Output of a DFT surrogate.

Formula  Symmetry  System  Functional  Remark  Result
BaEr2Se2S2  Fmmm, no. 69  -  ML-DFT-r2SCAN  -  hole mass 0.71 m_e
(001) Mg2PtAu4 surface  I4/mmm, no. 139  -  an ML model of the study of adsorption in HSE06+D4 (starting from r2SCAN's structures)  -  O adsorption energy (HSE06+D4) 2.18 eV
(101) Fe3PoPb3Br2O10 surface  P1, no. 1  -  ML-DFT-r2SCAN  -  ionization potential (IP) 5.38 eV
BiRhSe  P213, no. 198  N dopant on a Se site  ML-r2SCAN with HSE06 band edges  further charges may be stable  (0/+) CTL above the VBM 0.27 eV
spinel magnesium orthosilicate  -  P dopant on a Si site, optimal growth conditions for forming the defect  ML-r2SCAN with HSE06 band edges  further charges may be stable  defect formation energy with EF halfway between the VBM and CBM 0.58 eV
ordered MgSb1.75As0.25  Cmm2, no. 35  -  ML-DFT-r2SCAN  -  conduction-band effective mass 0.252 m_e
bilayer ReSSe  -  -  ML-r2SCAN+rVV10  this method failed a lab check  interfacial work of separation 0.340 J/m²
zirconium ditelluride (0001) [P-3m1] on titanium disilicide (010) [Cmcm]  -  -  ML-r2SCAN+rVV10  this method failed a lab check  separation work 1.19 J/m²
NiAl on Ge(111)  -  -  ML-DFT-r2SCAN  -  interface energy per unit area 1.05 J/m²
barium telluride (100) [Fm-3m]/hafnium oxide (001) [Pbca] stack  -  -  ML-r2SCAN+rVV10 with HSE06 band edges  -  VBO (BaTe − HfO2) 3.29 eV
glassy Ti–Al–Si–O (24.7 at.% Ti, 6.2 at.% Al, 3.4 at.% Si and 65.6 at.% O)  -  -  ML-r2SCAN+rVV10  a learned potential made the glass  Young's modulus of elasticity 121 GPa
amorphous Ge29Se56Te15  -  -  ML-r2SCAN+rVV10  a learned potential made the glass  Young's modulus of elasticity 15.7 GPa
Fd-3m TiW(110) [bcc (110)] on P-3m1 HfTe2(0001)  -  -  ML-r2SCAN+rVV10  this method failed a lab check  separation work 1.48 J/m²
InAlAs2(001) contacted by NbIr  -  -  ML-DFT-r2SCAN  -  interface energy per unit area 0.96 J/m²
ScTaO3S  P-1  -  ML-DFT-HSE06  -  predicted band gap 3.22 eV
BeSi4C4  R3m, no. 160  neutral Be vacancy, Be-rich limit  ML-DFT-r2SCAN  -  ΔEf 2.56 eV